The numbers that follow are not calculations or measurements: all are machine-learned estimates of what the specified method would give. Some random noise has been added.

The interface segregation energy (lowest-energy interface site minus semiconductor bulk site) for Bi at a site normally held by Si at the buried interface of NbPt2-covered Si(111) (remark: an idealized interface), according to ML-predicted r2SCAN, is -1.2 eV.
If ML-predicted r2SCAN is used for Lu (hcp) on Si(001) with Fe at an interstitial site at the interface (remark: an idealized interface), the resulting bulk-to-interface segregation energy is -2.2 eV.
ML-predicted r2SCAN | an interface between PtGe2 and Si(110) containing Cl at an interstitial site (remark: an idealized interface) | interfacial segregation energy | -4.1 eV
The ML-predicted r2SCAN data give the dopant segregation energy (positive if the dopant prefers the semiconductor interior to every interface site) for the S-on-Ge substitution at the interface of Cu on Ge(001) (remark: an idealized interface) as -2.3 eV.
The ML-predicted r2SCAN number for the interface segregation energy of the As-on-Si substitution placed at the Ti-on-Si(110) interface (remark: an idealized interface) is about -0.9 eV.
With exchange and correlation described by ML-predicted r2SCAN, the dopant segregation energy (positive if the dopant prefers the semiconductor interior to every interface site) for interstitial Pd at the plane of contact between NbGe2 and SiGe(110) (remark: an idealized interface) is -1.55 eV.
Going by ML-predicted r2SCAN, the segregation energy (energy change on moving the dopant from inside the semiconductor to its most stable interface site) for the Na interstitial at the NiSi2/SiGe(001) interface (remark: an idealized interface) should be -0.8 eV.
With exchange and correlation described by ML-predicted r2SCAN, the interfacial segregation energy (energy at the preferred interface site, taking the semiconductor interior as zero) for an interstitial Mo atom where TiSi2 meets SiGe(110) (remark: an idealized interface) is -2.07 eV.
ML-predicted r2SCAN puts the solute segregation energy (energy with the dopant at its preferred interface site less that with it in the semiconductor) for Ni at an interstitial site at the interface of YGa on Ge(001) (remark: an idealized interface) at about -2.0 eV.
